Approximate values: calculated results with some random noise added.

What does approximate HSE06 give for the migration barrier in all three dimensions of diffusion of interstitial Br in rhombohedral LaAlO3 (-1 charge state)? 1.32 eV.
We consider diffusion of interstitial B in wurtzite BeO (-1 charge state), for which the approximate HSE06 barrier to migration along the (0 0 1) plane is 0.78 eV.
The approximate HSE06 prediction for the barrier to migration along the (0 0 1) plane of diffusion of interstitial As in bulk 2H-WSe2 (neutral, unpaired electrons: 1) is about 0.68 eV.
The entry for diffusion of interstitial Ag in polar orthorhombic HfO2 (neutral, unpaired electrons: 1) records the approximate r2SCAN E_m along [0 0 1] as 0.86 eV.
For a system consisting of diffusion of interstitial Ru in rhombohedral LaAlO3 (+1 charge state, unpaired electrons: 1), the approximate HSE06 migration barrier in all three dimensions is 1.98 eV.
For reference, the approximate r2SCAN barrier to migration along the (1 1 1) plane for S migration by the interstitial mechanism in CaF2 (Fm-3m, fluorite-type, charge -2) (remark: r2SCAN's barrier changed by -0.87 eV from the smaller supercell to the larger, so it may not be converged in the cell's size; In r2SCAN a form with the displaced host atom further from the guest, or the host further rearranged, lies up to 0.8 eV below the lowest compact form; The lowest form's or the saddle's largest moves, in the smaller cell and then in HSE06, add up to over 0.8 Å, so HSE06's value is less sure) is about 0.03 eV.
At the approximate HSE06 level, the E_m along [0 1 0] for diffusion of interstitial Sb in ordered crystalline InGaZnO4 (+5 charge state) (remark: In r2SCAN a form with the displaced host atom further from the guest, or the host further rearranged, lies up to 0.8 eV below the lowest compact form; The lowest form's or the saddle's largest moves, in the smaller cell and then in HSE06, add up to over 0.8 Å, so HSE06's value is less sure) is 1.91 eV.
With the approximate HSE06 functional, the barrier to migration along the (0 0 1) plane for diffusion of interstitial Ru in corundum Al2O3 (+1 charge state, unpaired electrons: 1) works out to about 3.1 eV.
The short answer is that the approximate HSE06 E_m along [0 1 0] for diffusion of interstitial Ta in orthorhombic YF3 (+5 charge state) (remark: The lowest form's or the saddle's largest moves, in the smaller cell and then in HSE06, add up to over 0.8 Å, so HSE06's value is less sure) is 1.33 eV.
The table lists the approximate r2SCAN migration barrier in all three dimensions for diffusion of interstitial Ni in zinc-blende GaSb (neutral) as about 0.16 eV.
For diffusion of interstitial C in zinc-blende BN (+2 charge state), approximate HSE06 gives the migration barrier in all three dimensions as about 1.4 eV.
Result for N migration by the vacancy mechanism in C (Fd-3m, diamond-cubic, on C's site, paired with a vacancy of C, charge 0, unpaired electrons: 1), approximate HSE06 level, migration barrier in all three dimensions: 5.62 eV.
This section concerns diffusion of interstitial P in ordered crystalline InGaZnO4 (+5 charge state) (remark: In r2SCAN a form with the displaced host atom further from the guest, or the host further rearranged, lies up to 0.3 eV below the lowest compact form), whose E_m along [0 1 0] in approximate HSE06 is 2.50 eV.
The predicted barrier to migration along the (0 0 1) plane for diffusion of interstitial Sn in hexagonal BN (+2 charge state), using approximate HSE06, is about 0.8 eV.
